Surrogate-model predictions for materials that may not exist:

ML-r²SCAN with HSE06 band edges run on K2Cu2GeS4 (P2/c), S vacancy, in the growth that favours it most (remark: further charges may be stable) finished: formation energy with Fermi level at valence band top (charge +2) = 0.58 eV
ML-r²SCAN with HSE06 band edges run on YMoN₃ (C2/c), Eu dopant on an Y site, growth conditions giving the lowest defect formation energy (remark: further charges may be stable) finished: formation energy with Fermi level at valence band top (charge +2) = -0.02 eV
ML-r²SCAN+rVV10 with HSE06 band edges run on Sb₂S₃ (Pnma), N dopant on a S site, growth conditions giving the lowest defect formation energy (remark: further charges may be stable) finished: formation energy with Fermi level at valence band top (charge +2) = 1.81 eV
ML-r²SCAN+rVV10 with HSE06 band edges run on CaTeO₃ (Pnma), C dopant on an O site, growth conditions giving the lowest defect formation energy (remark: further charges may be stable) finished: formation energy with Fermi level at valence band top (charge +2) = 2.23 eV
ML-r²SCAN with HSE06 band edges run on BaIn₂O₄ (P2₁/c), N dopant on an O site, growth conditions giving the lowest defect formation energy (remark: further charges may be stable) finished: formation energy with Fermi level at valence band top (charge +2) = 0.34 eV
ML-r²SCAN with HSE06 band edges run on W(SO3)2 (P21/c), O vacancy, in the growth that favours it most (remark: further charges may be stable) finished: formation energy with Fermi level at valence band top (charge +2) = -0.42 eV
ML-r²SCAN with HSE06 band edges run on Nd₂TiO₅ (Pnma), Nd antisite on the Ti site, growth conditions giving the lowest defect formation energy (remark: further charges may be stable) finished: formation energy with Fermi level at valence band top (charge +2) = 1.59 eV
ML-r²SCAN with HSE06 band edges run on SrLa12Sn2TcO24 (R-3), Sr vacancy, in the growth that favours it most (remark: further charges may be stable) finished: formation energy with Fermi level at valence band top (charge +2) = 1.92 eV